Estimates from a network trained on simulations (not calculations):

Sr2NdAlO5 [P21]
functional: ML-r²SCAN
static relative permittivity: 18.8

RhO3F2 [#14]
functional: ML-r2SCAN and r2SCAN+rVV10
static relative permittivity: 7.8

MnGe2O6 [#136]
functional: ML-r2SCAN+U and HSE06
static relative permittivity: 14.1

Sr2CaMgSe4 [#10]
functional: ML-r2SCAN and r2SCAN+rVV10
static relative permittivity: 13.9

Sr2Fe2Ti4O13 [#12]
functional: ML-r2SCAN+U and HSE06
static relative permittivity: 31.4

RhSeF [#187]
functional: ML-r²SCAN
static relative permittivity: 17.9

Ca2HfZrO6 [#146]
functional: ML-r²SCAN
static relative permittivity: 20.4

Cs2GaAlTe4 [#11]
functional: ML-r2SCAN and r2SCAN+rVV10
static relative permittivity: 8.6

Li4GeS4 [Pnma]
functional: ML-r²SCAN
static relative permittivity: 9.1

RbFeV2O7 [P6/mmm]
functional: ML-r2SCAN+U and HSE06
static relative permittivity: 11.1

NaTa3O8 [#221]
functional: ML-HSE
static relative permittivity: 82

LiHgAlF6 [P-31c]
functional: ML-r2SCAN and HSE06
static relative permittivity: 7.7

Nb2Ru3Cl2O8 [P1]
functional: ML-r2SCAN+U+rVV10 and HSE06
static relative permittivity: 14.2

pyrochlore Hg2Ta2O7
functional: ML-r2SCANh
static relative permittivity: 121

ZrBi2O5 [#166]
functional: ML-r2SCAN+U, with HSE06's ε∞
static relative permittivity: 76

SrCa6O(PO4)4 [#166]
functional: ML-r²SCAN
static relative permittivity: 11.8

Cd4Se3S [#31]
functional: ML-HSEsol
static relative permittivity: 9.1

Sr2TlIrO6 [#14]
functional: ML-PBEsol+U
static relative permittivity: 26.0

LiNiVO4 [#62]
functional: ML-r2SCAN+U and HSE06
static relative permittivity: 10.3

TmHfTaO6 [#7]
functional: ML-HSE
static relative permittivity: 23.1

Sr2Pb [#225]
functional: ML-r²SCAN
static relative permittivity: 18.7

Ba5Ni2Bi2Te2O16 [#33]
functional: ML-r2SCAN+U and HSE06
static relative permittivity: 21.8

Mg3MoO6 [#146]
functional: ML-HSE
static relative permittivity: 17.2

CaCr2O4 [#59]
functional: ML-r2SCAN+U and HSE06
static relative permittivity: 9.3